These calculated values have been blurred a little, so none is exact.

In approximate HSE06, the binding energy of the complex (positive = bound) for neutral pair from neutral constituents associated with the complex formed by a Zr-on-Ga substitution and an Al-on-Ga substitution (ZrGa–AlGa) in beta-Ga₂O₃ (C2/m, monoclinic) is about 0.02 eV.
We report the approximate HSE06 binding energy of the complex (positive = bound) for neutral pair from neutral constituents for B on Si's site next to interstitial O in 4H-SiC (P63mc) (remark: B_Si–O_i can rearrange into a lower defect) as 1.47 eV.
Density functional theory with approximate HSE06 puts the binding energy of the complex (positive = bound) for neutral pair from neutral constituents for the complex formed by a vacant O site and a Sr-on-Hf substitution (VO–SrHf) in ordered Hf₀.₅Zr₀.₅O₂ (Pc, monoclinic, alloy with ordered site occupancy) at 7.01 eV.
The binding energy of the complex (positive = bound) for neutral pair from neutral constituents for the complex formed by a Sc-on-Mg substitution and a Li-on-Mg substitution (ScMg–LiMg) in MgO (Fm3̄m, cubic), according to approximate HSE06, is about 6.52 eV.
With the approximate HSE06 functional, the binding energy of the complex (positive = bound) for neutral pair from neutral constituents for F on O's site next to N on O's site in bixbyite In2O3 (Ia-3) works out to 1.03 eV.
Here the binding energy of the complex (positive = bound) for neutral pair from neutral constituents for the complex formed by a S-on-P substitution and a N-on-P substitution (SP–NP) in zinc-blende GaP is given by approximate HSE06 as 0.23 eV.
Applied to the complex formed by a vacant O site and a N-on-O substitution (VO–NO) in rutile SnO₂ (P4₂/mnm, tetragonal), approximate HSE06 gives the binding energy of the complex (positive = bound) for neutral pair from neutral constituents as about 0.50 eV.
Turning to the complex formed by substitutional P and substitutional Ge (PC–GeC) in cubic diamond (C), the approximate HSE06 binding energy of the complex (positive = bound) for neutral pair from neutral constituents amounts to about -1.74 eV.
Density functional theory with approximate HSE06 puts the binding energy of the complex (positive = bound) for neutral pair from neutral constituents for Si on Ga's site next to a vacancy of O in InGaZnO4 (P2/m, an ordered alloy) at about 0.3 eV.
Approximate HSE06 binding energy of the complex (positive = bound) for neutral pair from neutral constituents for Li on Zn's site next to Si on Zn's site in wurtzite ZnO (P63mc) (remark: a level of Li_Zn(0) may be missing; Li_Zn probably holds its hole too weakly here): about 3.49 eV.
The approximate HSE06 value of the binding energy of the complex (positive = bound) for neutral pair from neutral constituents for the complex formed by a La-on-Zr substitution and a La-on-Hf substitution (LaZr–LaHf) in ordered Hf₀.₅Zr₀.₅O₂ (Pc, monoclinic, alloy with ordered site occupancy) is about 0.7 eV.
Approximate HSE06 | In on Ga's site next to Mg on Ga's site in zinc-blende GaAs (F-43m) | binding energy of the complex (positive = bound) for neutral pair from neutral constituents | 0.35 eV
With exchange and correlation described by approximate HSE06, the binding energy of the complex (positive = bound) for neutral pair from neutral constituents for the complex formed by a Ti-on-Si substitution and a C-on-Si substitution (TiSi–CSi) in beta-Si₃N₄ (P6₃/m, hexagonal) is about -0.1 eV.
In approximate HSE06, the binding energy of the complex (positive = bound) for neutral pair from neutral constituents associated with the complex formed by a Zr-on-Ga substitution and a Sn-on-Ga substitution (ZrGa–SnGa) in β-Ga₂O₃ is -0.32 eV.
Modelling Al on Y's site next to F on O's site in cubic Y2O3 (Ia-3) with approximate HSE06, one finds that the binding energy of the complex (positive = bound) for neutral pair from neutral constituents is 1.15 eV.
